Estimates, from a fitted model

For each compound: ML-estimated band gap E_g [electron volts]; ML-estimated compression modulus [GPa]; ML-estimated volume per atom [Å³/atom]; ML-estimated formation enthalpy [eV per atom]; ML-estimated modulus of elasticity [GPa]
monoclinic Cl4 O14 Rb2 W1 [C2/c], 4.7 16 16.06 -0.63 22.5
Ga2 Li1 Na1 Se4, 3.0 36 24.3 -1.04 35.5
Rb1.96Cs0.04SnI6, 1.4 11 42.9 -1.02 12.6
Cs2 S3 Sn1, 3.0 16 35.8 -1.16 17.3
GaO0.15N0.85, 3.2 180 11.73 -0.88 248
Ca3.35Pr0.561Ce0.099Bi3, 0.32 41 32.0 -1.01 58
Ni0.89Fe0.11O, 3.7 190 9.27 -1.30 220
Bi0.8Sb0.2TeI, 0.54 21 36.9 -0.26 27.7
Ga2 Gd1 H15 Pr2, 2.8 54 10.21 -0.36 88
Mg1.25Zn0.75TaN3, 2.7 150 11.92 -1.07 187
Na0.93Cu0.07In5S8, 2.1 63 22.5 -0.82 57
Cl7 H15 O6 Pb2, 4.9 20 13.84 -1.01 21.3
N7H12Tl, 3.6 13 9.50 -0.02 16.7
Zn1.5Mg1.5Bi2TeO9, 2.9 110 12.93 -1.73 131
Ti2P2Se9, 1.0 20 25.2 -0.61 31.5
Lu3 O7 Sb1, 4.7 170 12.66 -3.25 229
Ba3Ce2Fe6Se12, 0.60 44 24.9 -1.28 57
Mn2.75Zn0.25TeO6, 2.8 140 11.97 -1.80 132
Y0.4Ga0.6N, 3.2 150 13.17 -1.14 192
Dy3Al0.5SiPt0.42S6.58, 2.2 78 20.5 -1.82 92
Ga2GePb0.94Sn0.06Se6, 1.9 33 26.2 -0.56 43.5
Se2 Si1 Sr2 Te2, 1.9 34 30.5 -1.39 42.2
O9 Pr2 Tb2 Y2, 4.7 150 14.95 -3.84 169
AsW1.4Br5.6, 1.7 15 29.4 -0.55 22.9
Ga1.65Cu1.32Se1.68, 1.5 55 20.2 -0.51 68
Cl6 Cs2 K1 Yb1, 3.9 20 33.5 -2.48 27.1
Gd0.53Sc1.47Se3, 1.1 67 23.7 -1.93 84
Bi1 Fe1 Te1, 0.14 48 23.6 -0.07 91
Cs2 Mn1 O6 S2, 4.7 35 17.94 -1.88 42.2
CdTe0.8S0.2, 1.5 46 31.5 -0.55 40.5
Be1 Cs1 Sb1 Se3, 1.9 19 29.8 -0.82 27.1
Au0.57Dy0.43VO4, 2.2 100 13.56 -2.21 96